Estimated by a model fitted to DFT

Crystal & Method & Remark & Ideal work of separation [J m-2] \\
\hline
PaAs(100) on top of KLuS₂(10-14) & surrogate r2SCAN+rVV10 & this method failed a lab check: work of separation & 1.44 \\
TiSi₂(001) (C54 type)–Co(0001) interface & surrogate r2SCAN+rVV10 & this method has passed no lab check, and failed one on pairs that react & 4.36 \\
Ta₂Ni(110) on top of cubic CuI(111)A & surrogate r2SCAN+rVV10 & this method failed a lab check: work of separation & 2.22 \\
BeO(0001)B on top of CaAl₄O₇(100) & surrogate r2SCAN+rVV10 & - & 1.81 \\